Estimates for ideal, clean interfaces

LuPd(100)/RuGa₂(111) interface by surrogate r²SCAN+rVV10 (remark: this method failed a lab check: work of separation) → ideal work of separation (W_sep) 3.21 J m⁻²
P-3m1 TiSe2(0001) on I4/mmm Hf3Te2(001) by surrogate r²SCAN+rVV10 → ideal work of separation (W_sep) 0.38 J m⁻²
Tc(10-10)/LaS(100) interface by surrogate r²SCAN+rVV10 → ideal work of separation (W_sep) 2.09 J m⁻²
Nb₃Te(111)/YOF(0001) interface by surrogate r²SCAN+rVV10 (remark: this method failed a lab check: work of separation) → ideal work of separation (W_sep) 0.99 J m⁻²
NbRh₃(100)/HfB₁₂(111) interface by surrogate r²SCAN+rVV10 → ideal work of separation (W_sep) 5.68 J m⁻²
CuAlSe₂(110)/MgI₂(01-11) interface by surrogate r²SCAN+rVV10 → ideal work of separation (W_sep) 0.2 J m⁻²
V(110)/NbBO₄(100) interface by surrogate r²SCAN+rVV10 (remark: this method failed a lab check: work of separation) → ideal work of separation (W_sep) 3.06 J m⁻²
Pm-3m TmAu(110) on F-43m CdS(110) by surrogate r²SCAN+rVV10 (remark: this method failed a lab check: work of separation) → ideal work of separation (W_sep) 1.62 J m⁻²
PtSn₂(110)/Au(111) interface by surrogate r²SCAN+rVV10 → ideal work of separation (W_sep) 1.72 J m⁻²
Cu3Au(111) on YAlO3(100) (orthorhombic perovskite structure) by surrogate r²SCAN+rVV10 (remark: this method failed a lab check: a work of adhesion's change between two substrates) → separation work 1.02 J m⁻²
YbHg(111)/WSi₂(110) interface by surrogate r²SCAN+rVV10 → ideal work of separation (W_sep) 2.35 J m⁻²
P63/mmc NiSb(10-10) on Fm-3m Ag(111) by surrogate r²SCAN+rVV10 → ideal work of separation (W_sep) 1.38 J m⁻²
NbGe₂(10-10)/SrTiO₃(110) interface by surrogate r²SCAN+rVV10 (remark: this method failed a lab check: work of separation) → ideal work of separation (W_sep) 1.61 J m⁻²
P42/mnm Bi2MgO6(100) on P41212 SiO2(001) by surrogate r²SCAN+rVV10 → ideal work of separation (W_sep) 2.31 J m⁻²
P63/m Nb3Se4(10-10) on Cmc21 BaMgF4(010) by surrogate r²SCAN+rVV10 (remark: this method failed a lab check: work of separation) → ideal work of separation (W_sep) 0.58 J m⁻²
HgF₂(100)/Ge(110) interface by surrogate r²SCAN+rVV10 → ideal work of separation (W_sep) 2.39 J m⁻²